1. C₁₅H₁₃ClO₅ (space group P-1): ML-r²SCAN+rVV10 formation enthalpy -0.3 eV atom⁻¹
2. amorphous Sb25Ge24Se41Te10: ML-HSE06 (remark: a learned potential made the glass) estimated electronic gap not counting tail states 1.6 eV
3. Zr₁₅NiOs₅C₂₀ (space group C2): ML-r²SCAN+rVV10 bulk modulus B_0 256 GPa
4. Cu4SnP10 (space group R3m), P vacancy: ML-HSE06 (remark: further charges may be stable) ε(+1/0) − E_v 0.9 eV
5. FrLiMg₅Bi₄Te₂Pb₂ (space group P-1): ML-r²SCAN+rVV10 effective mass of holes 0.5 m_e
6. Sr₂Al₄Cr₆Ge₃C₃ (space group Pnma): ML-r²SCAN, quasi-harmonic to first order r²SCAN orientation-averaged coefficient of linear thermal expansion at 300 K 11 ×10⁻⁶ K⁻¹
7. Sc₃InTe₆ (space group R3), (10-14) face, from the bulk band edges: ML-r2SCAN E_vac − E_VBM 5.4 eV
8. Ba₅LaAsSe₄O₅ (space group C2/m): ML-r²SCAN+rVV10 formation enthalpy -2.5 eV atom⁻¹